A fitted model's guesses for known or invented materials:

| compound | space group | functional | Debye temperature Θ$_{D}$ based on the mean phonon frequency ⟨ω⟩ [K] |
|---|---|---|---|
| ZrSrBaO$_{4}$ | I4mm | ML-r2SCAN | 501 |
| ZrI2At2 | C2/m | ML-r²SCAN+rVV10 | 168 |
| CoNaF$_{3}$ | C2/m | ML-r²SCAN+U | 464 |
| CrYTeO$_{6}$ | P4$_{2}$nm | ML-r²SCAN+U | 754 |
| InYBa$_{3}$O$_{6}$ | R$\bar{3}$c | ML-r2SCAN | 468 |
| TlHGeO2 | Pnna | ML-r2SCAN | 963 |
| BiRa$_{2}$SbO$_{6}$ | R$\bar{3}$ | ML-r2SCAN | 482 |
| CrMoO$_{4}$ | P2$_{1}$/c | ML-r²SCAN+U | 776 |